According to ML-r2SCAN+rVV10 with HSE06 band edges, Ti-site Nb (NbTi) in Ba3TiS5 (I4/mcm) (remark: further charges may be stable) has a transition level above valence band (+1/0) of 1.60 eV.

At the ML-DD-RSH-CAM level, As vacancy in BeSiAs2 (I-42d) (remark: further charges may be stable) shows a transition level above valence band (+1/0) of 0.71 eV.

At the ML-r2SCAN with HSE06 band edges level, F on O's site in Zn2SnO4 (Imma) (remark: further charges may be stable) shows a transition level above valence band (+1/0) of 2.80 eV.

According to ML-r2SCAN with HSE06 band edges, a native Ti interstitial (Ti_i) in ScTiSbO6 (P2_1/c) (remark: further charges may be stable) has a transition level above valence band (+1/0) of 3.79 eV.

At the ML-HSE06 level, O-site F (FO) in potassium metatitanate (K2TiO3) (Cmcm) (remark: further charges may be stable) shows a transition level above valence band (+1/0) of 4.25 eV.

According to ML-r2SCAN+rVV10 with HSE06 band edges, a Ge-on-N antisite (GeN) in Ca2GaGeN (P2_1/m) (remark: further charges may be stable) has a transition level above valence band (+1/0) of 0.10 eV.

According to ML-r2SCAN+rVV10 with HSE06 band edges, S on Cd's site in CdS (F-43m) (remark: further charges may be stable) has a transition level above valence band (+1/0) of 0.80 eV.

According to ML-HSE06, Ge on Cd's site in Cd2GeSiP4 (I-4) (remark: further charges may be stable) has a transition level above valence band (+1/0) of 1.14 eV.